Estimates, from a fitted model

Each compound, then its ML-estimated band gap [eV]
ScAg(TeO4)2: 2.89
Ag2HfF2(SeO3)2: 3.20
Ga1.95Sc0.05O3: 5.05
CBr3 (P63/m): 3.78
LaGe0.96SbRu0.04O6: 3.48
Tl0.4Na0.6GaTe2: 1.19
YSc2P5Se6O11: 2.97
Ag2MnTe2: 0.90
Tl2MnGe0.6Si0.4Te4: 0.89
FeCoO: 1.23
Cs0.2K0.8NiI3 (P6_3/mmc): 1.46
KGeSmS3: 2.42
KCl0.95F0.05: 8.36
Ta2NiS6: 0.56
V0.01Li0.99CdP: 1.31
YAgGeTe4: 0.58
Zn3B3N5: 3.50
Cs3SbBr8: 2.13
AuSi3As0.9P2.1: 1.21
Sr0.04Ba0.96YClO2: 5.50
Sr3Zr2Se7 (P4_2/mnm): 1.07
TbSc0.95Lu0.05O3: 5.59
NiTi(VO4)2: 1.81
Ag2BaGa0.03S4Sn0.97: 1.81
Zn0.9Mg0.1Te (P6_3mc): 2.40
PbBiO2Br0.75I0.25: 2.36
AgHgSeCl: 2.18
Tl0.5SiPb1.75S4: 2.11
Ca4Sb3ClO8: 3.57
Ag2Ba0.04S4SiSr0.96: 2.14
NaZnBO3: 3.24
Al6Ga5Sb11: 1.25